# A fitted model's guesses (not calculations)

ML-HSE06 run on Ca12PdV7O32 in P1 finished: predicted bandgap = 2.1 eV
ML-r2SCAN run on Ca₆Au₅ in Immm, no. 71, neutral V(Ca) defect, Ca-rich growth conditions finished: defect formation energy = 1.5 eV
ML-r2SCAN run on Ni in Im-3m, dilute Rh solute finished: enthalpy of solution from the pure element = 0.2 eV
ML-HSE06+SOC run on Li₈USe₆ in R3̄, no. 148 finished: effective mass of electrons = 13 m_e
ML-r2SCAN+rVV10 with HSE06 band edges run on cubic barium oxide (100)/rhombohedral CaGa₂As₂(101̄4) heterostructure finished: VBO (BaO relative to CaGa₂As₂) = -3.3 eV
ML-r2SCAN run on ReOsAl in I4mm, no. 107, (103)-oriented surface finished: surface energy per unit area = 2.9 J m⁻²
ML-r2SCAN run on Ti5FeCu2O4 in Fm-3m finished: bulk modulus K = 203 GPa
ML-r2SCAN+rVV10 with HSE06 band edges run on interface between silver(111) and corundum-structured gallium oxide (011̄2) finished: Schottky barrier height for electrons = 1.4 eV
ML-r2SCAN run on Ca₃(PO₄)₂ in Amm2, no. 38, (100)-oriented surface, from the bulk band edges finished: VBM depth below vacuum = 6.2 eV
ML-r2SCAN+rVV10 with HSE06 band edges run on 1L tin selenide contacted by nickel disilicide (111) (remark: this method failed a lab check) finished: Schottky barrier height for electrons = 0.8 eV
ML-r2SCAN run on NiZnSi₄ in P4/mmm, no. 123 finished: predicted bandgap = 0.0 eV
ML-r2SCAN+rVV10 with HSE06 band edges run on cubic yttrium platinum antimonide (110)/tetragonal zinc tin arsenide (100) heterostructure finished: VBO (YPtSb relative to ZnSnAs₂) = 0.7 eV
ML-r2SCAN run on Mo₃CoB₃ in Cmcm, no. 63 finished: bulk modulus K = 325 GPa
ML-r2SCAN run on As4Te4 in P21/c (remark: without LO-TO splitting) finished: highest-frequency Γ mode without LO–TO splitting = 235 cm^-1
ML-r2SCAN run on ScMg₃Pd₂ in Pmc2₁, no. 26 finished: intrinsic resistivity at 300 K = 23 μΩ-cm
ML-r2SCAN with hybrid band edges run on gallium nitride with a Sm₀.₇Ta₀.₃O₁.₈ overlayer (remark: a learned potential made the glass; this method failed a lab check; 4f levels left out) finished: CBO (Sm₀.₇Ta₀.₃O₁.₈ relative to GaN) = 1.6 eV